Read every value below as a machine-learned estimate of what the stated method would give, not as a calculation or measurement. Some random noise has been added.

For the best-site segregation energy (interface minus semiconductor interior) for the NbS/Si(001) interface with a single Co interstitial (remark: an idealized interface), the ML-predicted r2SCAN value is -2.3 eV.
Evaluating the bulk-to-interface transfer energy (dopant energy at the best interface site minus that in the semiconductor) for a substitutional As atom at the buried interface of TaC (rock salt)-covered Si(001) (remark: an idealized interface) with ML-predicted r2SCAN gives -0.9 eV.
When an extra Co atom between lattice sites at the WGe2/Si(111) interface (remark: an idealized interface) is treated with ML-predicted r2SCAN, the segregation energy (energy change on moving the dopant from inside the semiconductor to its most stable interface site) is -2.1 eV.
In the ML-predicted r2SCAN description of C substituting for Si at the interface of amorphous La0.6Sc0.4O1.5 on SiGe(001) (remark: an idealized interface; a learned potential made the glass), the solute segregation energy (energy with the dopant at its preferred interface site less that with it in the semiconductor) is about -1.0 eV.
The ML-predicted r2SCAN value of the segregation energy (energy change on moving the dopant from inside the semiconductor to its most stable interface site) for the B interstitial located at the Si(110)/ZrSi2 boundary (remark: an idealized interface) is -3.2 eV.
In ML-predicted r2SCAN, the interfacial dopant segregation energy associated with N at a site normally held by Si at the interface of Si(001) with an overlayer of WGe2 (remark: an idealized interface) is about -1.7 eV.
In the ML-predicted r2SCAN description of substitutional Be at the interface that Si(111) forms with Sr (remark: an idealized interface), the dopant segregation energy (positive if the dopant prefers the semiconductor interior to every interface site) is about -1.3 eV.
The segregation energy that ML-predicted r2SCAN assigns to interstitial Ag at the interface between Gd5Si3 (relaxed from COD 1533596) and Ge(111) (remark: an idealized interface) is about -2.8 eV.
At the ML-predicted r2SCAN level, the minimum segregation energy (interface minus semiconductor interior, at the most favourable site) for an interface between LaCu2 and Ge(110) containing a single Mg atom replacing Ge (remark: an idealized interface) is -2.0 eV.
Turning to the S interstitial in the interfacial region of TiIr/Si(110) (remark: an idealized interface), the ML-predicted r2SCAN segregation energy per atom (most stable interface position minus a position inside the semiconductor) amounts to about -1.8 eV.
Estimated segregation energy (energy change on moving the dopant from inside the semiconductor to its most stable interface site) for a substitutional Te atom at the interface between CoSi2 (fluorite type) and Si(110) (remark: an idealized interface) (ML-predicted r2SCAN): about -1.7 eV.
The segregation energy (energy change on moving the dopant from inside the semiconductor to its most stable interface site) obtained with ML-predicted r2SCAN for interstitial Pt at an interface site in the WGe2/Si(110) stack (remark: an idealized interface) is -2.2 eV.
For Fe at an interstitial site at the interface of Re on SiGe(110) (remark: an idealized interface), the best-site segregation energy at the ML-predicted r2SCAN level of theory is -2.45 eV.
For a system consisting of the amorphous Al2Hf2O7/Si(001) heterointerface hosting substitutional Al (remark: an idealized interface; a learned potential made the glass), the ML-predicted r2SCAN segregation energy (best interface site versus semiconductor bulk, negative values favour pile-up) is about -1.3 eV.
